Machine-learning estimates for possibly hypothetical materials (not first-principles results):

With ML-DD-RSH-CAM, we obtain for Sn on As's site in CaMg(AsO4)F (C2/c) (remark: further charges may be stable) a (0/-) acceptor level above the valence band of 3.68 eV.